Estimates, from a fitted model

Columns: ML-estimated average volume per atom [Å^3]; ML-estimated bulk modulus [GPa]; ML-estimated total thermal conductivity [W/(cm K)]; ML-estimated melting temperature [K]; ML-estimated formation enthalpy per atom [eV/atom]
S2Cl2O5: 18.72, 8.9, 0.0205, 240, -1.04
BaSi2As2O10: 13.13, 72, 0.0331, 1400, -2.47
Li3Sn2O6: 10.51, 104, 0.0441, 1600, -2.11
ZnSi3As4Br10O12: 22.3, 18.3, 0.0148, 620, -1.48
Nb3Re4C14SeO14: 17.40, 32.2, 0.051, 1100, -0.83
Yb6Y4In43: 25.3, 53, 0.219, 880, -0.35
CsCe3HfAl5: 25.9, 49.5, 0.0333, 1300, -0.40
Na3ScCl6: 24.6, 20.1, 0.0152, 840, -2.24
K2SnI6: 41.7, 11.4, 0.00480, 670, -0.97
Al2H2SeSO9: 10.60, 52, 0.0220, 910, -1.98
Na3Cr2P3Se12: 25.5, 22.8, 0.0118, 870, -0.60
C25H18P4Se2: 12.14, 9.6, 0.0334, 490, 0.11
SrEuSiO5: 13.26, 122, 0.0392, 1900, -3.37
GaH2C6S4I4N2: 22.9, 10.4, 0.0147, 550, 0.03
lutetium bromide: 33.2, 17.7, 0.0148, 1200, -2.12
CdH3C2N3Cl2O: 13.74, 15.9, 0.0109, 530, -0.48